Learned estimates of DFT results for possibly hypothetical materials.

Compound  Symmetry  System  Functional  Remark  Result
amorphous Ta63Al18Zn13W6 oxide  -  -  ML-r²SCAN+rVV10  a learned potential made the glass  energy of formation from the elements -2.88 eV/atom
melt-quenched amorphous La₁₄As₁₂Se₇₄ (at.%)  -  -  ML-r²SCAN+rVV10  a learned potential made the glass  mass density 4.83 g/cm3
AlₓGa₁₋ₓN (x = 0.75)/InₓAl₁₋ₓN (x = 0.1875) interface grown on Mg₀.₃₁₂₅Zn₀.₆₈₇₅O(101̄0)  -  -  ML-HSE06 + SOC  this method failed a lab check  VBM of Al₀.₇₅Ga₀.₂₅N relative to In₀.₁₈₇₅Al₀.₈₁₂₅N -0.10 eV
SrScYGe₂Se(001) surface  Pmmn, no. 59  -  ML-LDA  -  vacuum work function 2.04 eV
La₂Al₂₀Co₇Ir₁₂Se₁₅  I4̄m2, no. 119  -  ML-r2SCAN  -  plasma frequency 1.80 eV
Au5Sn on Ga2AsP(110)  -  -  ML-r2SCAN  -  interfacial energy γ 0.45 J/m2
tetragonal Ga₂AsP(100) [zincblende (110)] deposited on α-CaF₂(110)  -  -  ML-r²SCAN+rVV10 with HSE06 band edges  -  VBM of Ga₂AsP relative to CaF₂ 5.94 eV
YRuPtGe2  I-4m2  -  ML-r2SCAN  -  plasma frequency 4.01 eV
Sb  C2/m, no. 12  dilute solid solution of lithium  ML-r²SCAN+rVV10  -  enthalpy of dissolution of the solute from its elemental form -0.20 eV
OsSi  P213  -  ML-r2SCAN  without LO-TO splitting  ω_max(Γ) 483 cm^-1
CaAl2  I41/amd  -  ML-r2SCAN  -  plasma frequency 4.21 eV
NaNb₆O₁₅F  Amm2, no. 38  -  ML-r2SCAN  -  conduction-band effective mass 0.77 m0
Mn3Pt5  Cmmm  (010) surface  ML-r2SCAN  -  γ_surf 2.11 J/m2
Fm-3m CaF2(110) on Fddd TiSi2(111)  -  -  ML-r²SCAN+rVV10  this method failed a lab check  work of separation W_sep 0.54 J/m2
Pt3SnO8  R-3m  temperature: 300  ML-r2SCAN  -  average LTC at 300 K excluding isotope scattering, from r2SCAN Boltzmann transport calculations 58 W/mK
SnSeS  P3m1, no. 156  Sn-site In  ML-DD-RSH-CAM  further charges may be stable  (+/0) defect level above the top of the valence band 0.45 eV
VRhNiAl  F4̄3m, no. 216  -  ML-r2SCAN  -  incompressibility 206 GPa
MgCl₂ bilayer (space group No. 164)  -  -  ML-r²SCAN+rVV10  this method failed a lab check  ideal work of separation 0.168 J/m2
Sr₁₇YCoTi₆Ge₂O₃₆  P2₁/c, no. 14  -  ML-r2SCAN  -  static dielectric constant κ 33.2
CuS on AlGaN2(0001)  -  -  ML-r²SCAN with HSE06 band edges  this method failed a lab check  electron barrier height 1.47 eV
Mg7SiN6  Ibam  -  ML-r2SCAN  -  average LTC at 300 K excluding isotope scattering, from r2SCAN Boltzmann transport calculations 8.4 W/mK
YTaO₄  C2/c, no. 15  O-site vacancy  ML-HSE06  further charges may be stable  (+/0) defect level above the top of the valence band 3.90 eV
SrCu₂Au₄  I4/mmm, no. 139  -  ML-r²SCAN, from the Fermi surface  -  average plasma frequency 5.11 eV
Hf₆Ta₂B₄Te₅(101̄1) surface  R3, no. 146  -  ML-r²SCAN+rVV10  -  γ_surf 1.46 J/m2
melt-quenched amorphous (GeO₂)₀.₇₈(Ta₂O₅)₀.₂₂  -  -  ML-r²SCAN with HSE06's shift  a learned potential made the glass; this method failed a lab check  predicted Tauc gap 5.03 eV
B2 SmRh(100)/tetragonal Ba₄Sb₂O(001) Schottky contact  -  -  ML-r²SCAN+rVV10 with HSE06 band edges  this method failed a lab check; 4f levels left out  electron barrier height 0.26 eV
amorphous Al37Si33Mg30 oxide  -  -  ML-r²SCAN with HSE06's shift  a learned potential made the glass; this method failed a lab check  predicted Tauc gap 5.74 eV
1L-SnSe supported on Pb(111)  -  -  ML-r²SCAN+rVV10  -  ideal work of separation (unrelaxed) 0.51 J/m2
melt-quenched amorphous Al₄₆Ge₄₀Sb₁₄ (at.%)  -  -  ML-r²SCAN+rVV10  a learned potential made the glass  Young's modulus of elasticity 79 GPa
NbGe₂/GaAs(001)  -  -  ML-r2SCAN  -  interfacial energy γ 1.18 J/m2
TmNiBi  F-43m  -  ML-r2SCAN  -  optical permittivity ε_opt 20.2
HfAl₃/InAs(001)  -  -  ML-r2SCAN  -  interfacial energy γ 0.83 J/m2